Estimates from a network trained on simulations for known or invented materials (not calculations)

1. B2CsO6Ta in Pmn21, chromium-on-tantalum substitution (Cr_{Ta}): ML-r2SCAN with HSE06 band edges (remark: further charges may be stable) transition level ε(0/+) measured from the VBM 1.6 eV
2. AgBe2F6Rb in C2/c, hydrogen interstitial defect (H_{i}): ML-hybrid DFT (HSE06) (remark: further charges may be stable) transition level ε(0/+) measured from the VBM 3.3 eV
3. CsH in Fm-3m, cesium self-interstitial (Cs_{i}): ML-r2SCAN+rVV10 with HSE06 band edges (remark: further charges may be stable) transition level ε(0/+) measured from the VBM 3.3 eV
4. Hf2S6Ti in C2/m, fluorine-on-sulfur substitution (F_{S}): ML-r2SCAN+rVV10 with HSE06 band edges (remark: further charges may be stable) transition level ε(0/+) measured from the VBM 1.0 eV
5. Mg2PSb3Sn2 in C2, antimony vacancy (V_{Sb}): ML-r2SCAN+rVV10 with HSE06 band edges (remark: further charges may be stable) transition level ε(0/+) measured from the VBM 0.2 eV
6. As4Mg2Mn in P-1, magnesium vacancy (V_{Mg}): ML-hybrid DFT (HSE06) (remark: further charges may be stable) transition level ε(0/+) measured from the VBM 0.3 eV
7. LiI in F-43m, I vacancy: ML-r2SCAN+rVV10 with HSE06 band edges (remark: further charges may be stable) transition level ε(0/+) measured from the VBM 3.6 eV
8. Ca2Al4Si5O18 in Cccm, O vacancy: ML-DD-RSH-CAM (remark: further charges may be stable) transition level ε(0/+) measured from the VBM 5.0 eV
9. MoO4Zn in Cm, arsenic-on-zinc substitution (As_{Zn}): ML-r2SCAN with HSE06 band edges (remark: further charges may be stable) transition level ε(0/+) measured from the VBM 3.5 eV
10. AlGa3N4 in P-43m, silicon-on-aluminum substitution (Si_{Al}): ML-hybrid DFT (HSE06) (remark: further charges may be stable) transition level ε(0/+) measured from the VBM 3.6 eV
11. HfO24W6Zr2 in C2/c, hafnium vacancy (V_{Hf}): ML-r2SCAN with HSE06 band edges (remark: further charges may be stable) transition level ε(0/+) measured from the VBM 1.4 eV
12. O4SnZn2 in Imma, selenium-on-oxygen substitution (Se_{O}): ML-hybrid DFT (HSE06) (remark: further charges may be stable) transition level ε(0/+) measured from the VBM 0.8 eV
13. BGa3O7Sr in Cmm2, gallium vacancy (V_{Ga}): ML-hybrid DFT (HSE06) (remark: further charges may be stable) transition level ε(0/+) measured from the VBM 1.9 eV
14. Ag2MoS4 in I-42m, interstitial Mo: ML-hybrid DFT (HSE06) (remark: further charges may be stable) transition level ε(0/+) measured from the VBM 1.0 eV
15. LiSeH·H2O in C2/m, Se vacancy: ML-hybrid DFT (HSE06) (remark: further charges may be stable) transition level ε(0/+) measured from the VBM 1.8 eV
16. Bi2BrO4Tb in P4/mmm, tin-on-bismuth substitution (Sn_{Bi}): ML-r2SCAN with HSE06 band edges (remark: further charges may be stable; 4f levels left out) transition level ε(0/+) measured from the VBM 1.2 eV
17. WS2 in P63/mmc, interstitial H: ML-hybrid DFT (HSE06) (remark: further charges may be stable) transition level ε(0/+) measured from the VBM 1.1 eV
18. InLiSeTe in Cc, indium vacancy (V_{In}): ML-r2SCAN+rVV10 with HSE06 band edges (remark: further charges may be stable) transition level ε(0/+) measured from the VBM 0.8 eV
19. BaHf2O5 in C2/m, Nb on Hf's site: ML-DD-RSH-CAM (remark: further charges may be stable) transition level ε(0/+) measured from the VBM 4.4 eV
20. pectolite (Ca2HNaO9Si3), hydrogen vacancy (V_{H}): ML-hybrid DFT (HSE06) (remark: further charges may be stable) transition level ε(0/+) measured from the VBM 0.5 eV
21. CuInS3Ti in P21/m, titanium-on-copper antisite defect (Ti_{Cu}): ML-hybrid DFT (HSE06) (remark: further charges may be stable) transition level ε(0/+) measured from the VBM 0.7 eV
22. Ga2HgO9V2 in P21/m, oxygen self-interstitial (O_{i}): ML-r2SCAN with HSE06 band edges (remark: further charges may be stable) transition level ε(0/+) measured from the VBM 1.3 eV
23. Al2Ge2O7 in C2/c, Ga on Ge's site: ML-r2SCAN with HSE06 band edges (remark: further charges may be stable) transition level ε(0/+) measured from the VBM 0.7 eV
24. CdSbSeY in R3m, indium-on-cadmium substitution (In_{Cd}): ML-hybrid DFT (HSE06) (remark: further charges may be stable) transition level ε(0/+) measured from the VBM 0.7 eV
25. Ba2CsO6Pu in P21/c, chlorine-on-oxygen substitution (Cl_{O}): ML-r2SCAN with HSE06 band edges (remark: further charges may be stable) transition level ε(0/+) measured from the VBM 2.0 eV
26. Cu2ScGaO4 in P-3m1, Al on Ga's site: ML-r2SCAN with HSE06 band edges (remark: further charges may be stable) transition level ε(0/+) measured from the VBM 0.1 eV
27. Mo2N7Sr5 in P-1, nitrogen vacancy (V_{N}): ML-DD-RSH-CAM (remark: further charges may be stable) transition level ε(0/+) measured from the VBM 2.0 eV
28. Cd2OSe in I-42d, Ag on Cd's site: ML-r2SCAN with HSE06 band edges (remark: further charges may be stable) transition level ε(0/+) measured from the VBM 0.4 eV
29. Cd4SSe3 in P-43m, sulfur self-interstitial (S_{i}): ML-r2SCAN with HSE06 band edges (remark: further charges may be stable) transition level ε(0/+) measured from the VBM 0.4 eV
30. B14BeCa in Imma, calcium-on-boron antisite defect (Ca_{B}): ML-r2SCAN with HSE06 band edges (remark: further charges may be stable) transition level ε(0/+) measured from the VBM 0.9 eV
31. MgS4Zn3 in I-42m, lithium-on-zinc substitution (Li_{Zn}): ML-r2SCAN with HSE06 band edges (remark: further charges may be stable) transition level ε(0/+) measured from the VBM 0.3 eV
32. Cr5NaS8 in Cm, arsenic-on-chromium substitution (As_{Cr}): ML-r2SCAN+rVV10 with HSE06 band edges (remark: further charges may be stable) transition level ε(0/+) measured from the VBM 0.8 eV